crystal, functional, interfacial energy [J/m2]
dinickel germanide/gallium nitride (0001) stack, ML-r2SCAN meta-GGA, 1.69
TiCu/indium phosphide (001) stack, ML-r2SCAN meta-GGA, -0.76
Hf3Si2/AlGaAs2(110) stack, ML-r2SCAN meta-GGA, 0.89
V3Pd on 6H-SiC(0001), ML-r2SCAN meta-GGA, 1.44
ScNi/diamond(111) stack, ML-r2SCAN meta-GGA, 2.34
nickel arsenide/indium arsenide (110) stack, ML-r2SCAN meta-GGA, 0.85
yttrium antimonide/aluminum nitride (000-1) stack, ML-r2SCAN meta-GGA, 1.71
gold/CdZnTe2(001) stack, ML-r2SCAN meta-GGA, 0.62
ruthenium/SiGe(001) stack, ML-r2SCAN meta-GGA, 0.20
LaPt5/aluminum phosphide (001) stack, ML-r2SCAN meta-GGA, 0.34
lanthanum hexaboride/silicon(111) stack, ML-r2SCAN meta-GGA, 1.51
pentamagnesium digallide/germanium(001) stack, ML-r2SCAN meta-GGA, 0.46
In on GaSb(001), ML-r2SCAN meta-GGA, 0.21
ErPt2/c-BN(110) stack, ML-r2SCAN meta-GGA, 3.35
ZrCu5/germanium(110) stack, ML-r2SCAN meta-GGA, 0.48
TaMoN/aluminum nitride (0001) stack, ML-r2SCAN meta-GGA, 0.63
BeAu on InGaAs2(110), ML-r2SCAN meta-GGA, 0.71
Y5Ge3 on 3C-SiC(001), ML-r2SCAN meta-GGA, 1.62
Ho on InGaP2(110), ML-r2SCAN meta-GGA, -3.62
Hf5Si3 on ZnSe(001), ML-r2SCAN meta-GGA, 0.18
Zr2Pd on Ge(111), ML-r2SCAN meta-GGA, -0.52
ScAu/aluminum phosphide (001) stack, ML-r2SCAN meta-GGA, 0.22
rhodium monotelluride/indium arsenide (001) stack, ML-r2SCAN meta-GGA, 0.47
Ru on GaAs(110), ML-r2SCAN meta-GGA, 1.36
W on AlN(10-10), ML-r2SCAN meta-GGA, 3.26
nickel monoboride/6H-SiC(0001) stack, ML-r2SCAN meta-GGA, 1.45
trimolybdenum silicide/diamond(110) stack, ML-r2SCAN meta-GGA, 4.15
AuGa2/6H-SiC(000-1) stack, ML-r2SCAN meta-GGA, 1.55
NbAu2/3C-SiC(110) stack, ML-r2SCAN meta-GGA, 2.25
HfOs/gallium arsenide (110) stack, ML-r2SCAN meta-GGA, 1.00
HfGe2 on Si(001), ML-r2SCAN meta-GGA, 0.70
Er5Si3/aluminum nitride (10-10) stack, ML-r2SCAN meta-GGA, 1.47